Estimates from a network trained on simulations:

Crystal	Space group	System	Theory	Remark	Result
Ba₂CrCu	R-3, no. 148	-	ML-r2SCAN meta-GGA	-	maximum plasma frequency 1.82 eV
YHoCoO₄	C2/c, no. 15	for T = 300 K	ML-r²SCAN+U	-	frequency ω at which the normalized cumulative κL reaches 50% 51.7 cm^-1
CsNa₂BSeS₂	Pmmn, no. 59	-	ML-r²SCAN+rVV10	-	electron effective mass along c 1.60 mₑ
Ta₂S₃Pt₂	C2/m, no. 12	-	ML-r2SCAN meta-GGA	-	interband ε2 at 1 eV 16.1
Mg2Rh3Ga	R-3m	-	ML-r2SCAN meta-GGA	-	hydrostatic bulk modulus 145 GPa
MnZr(SbO₄)₂	I-4m2, no. 119	-	ML-r²SCAN+U	-	highest spin moment in any atom-centred sphere 4.29 Bohr magnetons
Sm₂MoGa₂	P4/mbm, no. 127	-	ML-r2SCAN meta-GGA	-	width of the photon-energy range with hyperbolic dispersion 0.000 eV
chalcopyrite CuBS₂	-	point defect Pt_{S}, growth conditions giving the lowest defect formation energy	ML-r²SCAN with HSE06 band edges	further charges may be stable	charge-state -1 formation energy (EF at the VB maximum) 4.07 eV
Hf4Ta2GaN5	P63/mmc	-	ML-r2SCAN meta-GGA	-	cohesive energy (E_coh) 7.20 eV per atom
Ti₄BiAsS₁₂	C2/m, no. 12	-	ML-r²SCAN+rVV10	-	formation energy with SOC -1.02 eV per atom
Na₂LiAu₃	P6₃/mmc, no. 194	-	ML-r2SCAN meta-GGA	probably metallic, and in good metals electrons carry most of the heat	κ_min 0.464 W m-1 K-1
Li₃MoO₄	P-1, no. 2	-	ML-r2SCAN meta-GGA	-	cohesive energy (E_coh) 4.95 eV per atom
Na2CoSe2	Cmc21	-	ML-r²SCAN shifted to the HSE06 gap	-	ideal solar cell efficiency for a 0.5 μm thick absorber with direct absorption only 5.7 %
Ca₃Ti₁₀Zn₄₈Ni₆Ir₂	P2, no. 3	-	ML-r2SCAN meta-GGA	-	bulk resistivity times mean free path along the axis where the product is largest 49.1 ×10⁻¹⁶ Ω m²
Ga13Zr	C2/m	-	ML-r2SCAN meta-GGA	-	imaginary part of the dielectric function at 633 nm 36.4
CaNb₃P₂C	P-31m, no. 162	-	ML-r²SCAN+rVV10	-	spectral reflectance R(λ) at 450 nm 45.7 %
a-Si₀.₇₅Sc₀.₁₈Zr₀.₀₇O₀.₈₇₇N₀.₆₈₉	-	-	ML-r²SCAN+rVV10	a learned potential made the glass	cation coordination number (mean) 4.39
AgNbTeO6	P-31c	-	ML-HSE06 hybrid DFT	-	estimated lowest direct bandgap including spin-orbit interaction 2.00 eV
SrYRh₂In₄	Amm2, no. 38	-	ML-r2SCAN meta-GGA	-	spectral reflectance R(λ) at 650 nm 51.7 %
Zr3NbAs	C2/m	-	ML-r2SCAN meta-GGA	-	estimated band gap in the presence of spin-orbit coupling 0.00 eV
RbHoCdSe₃	Cmcm, no. 63	point defect Hᵢ, growth conditions giving the lowest defect formation energy	ML-r²SCAN+rVV10 with HSE06 band edges	further charges may be stable	charge-state 0 formation energy (EF at the VB maximum) 2.50 eV
tetragonal TiAlN₂(001) [rock salt (100)] on cubic AlSb(111)B	-	-	ML-r²SCAN+rVV10	-	interface dipole potential -2.75 eV
Sc₆Sn₂CN	P4/mmm, no. 123	-	ML-r2SCAN meta-GGA	-	width of the photon-energy range with hyperbolic dispersion 0.000 eV
lead(IV) fluoride	I4₁/a, no. 88	-	ML-r2SCAN meta-GGA	-	splitting between the lowest and second-lowest conduction bands 2.09 eV